amorphous Ge34S57Te9 by ML-r²SCAN+rVV10 (remark: a learned potential made the glass) => Young's modulus 18.2 GPa
glassy Al₃₁S₂₆Te₄₃ by ML-r²SCAN+rVV10 (remark: a learned potential made the glass) => Young's modulus 28.0 GPa
glassy B₀.₆₂Si₀.₃₈OxNy (N/(N+O) = 0.11) by ML-r²SCAN+rVV10 (remark: a learned potential made the glass) => Young's modulus 45.0 GPa
amorphous Ge41As14Te45 by ML-r²SCAN+rVV10 (remark: a learned potential made the glass) => Young's modulus 28.5 GPa
glassy Ti₀.₈₉Zr₀.₁₁O₂ by ML-r²SCAN+rVV10 (remark: a learned potential made the glass) => Young's modulus 127 GPa
amorphous Sn59In31As10 oxide by ML-r²SCAN+rVV10 (remark: a learned potential made the glass) => Young's modulus 116 GPa
melt-quenched amorphous Al₇₉P₃Ti₁₈ by ML-r2SCAN (remark: a learned potential made the glass; the modulus is about 15% above a fully relaxed glass's) => Young's modulus 110 GPa
glassy ZrOxNy (N/(N+O) = 0.29) by ML-r²SCAN+rVV10 (remark: a learned potential made the glass) => Young's modulus 149 GPa
glassy Zn₀.₇₁W₀.₁₇Ga₀.₁₂O₁.₄ by ML-r²SCAN+rVV10 (remark: a learned potential made the glass) => Young's modulus 75 GPa
amorphous Sn85Sb15 oxide by ML-r²SCAN+rVV10 (remark: a learned potential made the glass) => Young's modulus 122 GPa
glassy Y₀.₇₂Hf₀.₂₈O₁.₆₄ by ML-r²SCAN+rVV10 (remark: a learned potential made the glass) => Young's modulus 121 GPa
glassy Zn₀.₆₅Zr₀.₃₅O₁.₃₅ by ML-r²SCAN+rVV10 (remark: a learned potential made the glass) => Young's modulus 107 GPa
glassy La₀.₇Nb₀.₃O₁.₈ by ML-r²SCAN+rVV10 (remark: a learned potential made the glass) => Young's modulus 79 GPa
glassy Mg₂₁Se₇₅Zn₄ by ML-r²SCAN+rVV10 (remark: a learned potential made the glass) => Young's modulus 23.6 GPa
glassy Zr₀.₅₉Si₀.₂₁Hf₀.₂OxNy (N/(N+O) = 0.11) by ML-r²SCAN+rVV10 (remark: a learned potential made the glass) => Young's modulus 130 GPa
melt-quenched amorphous Ta₄₆Ti₅₄ by ML-r2SCAN (remark: a learned potential made the glass; the modulus is about 15% above a fully relaxed glass's) => Young's modulus 99 GPa